# Predictions of a model fitted to DFT for real and hypothetical materials (not calculations)

Formula	Space group	Functional	Splitting between the lowest CB and the next like-spin CB [eV]
Mg2IrTcO6	P-1	ML-r2SCAN	0.18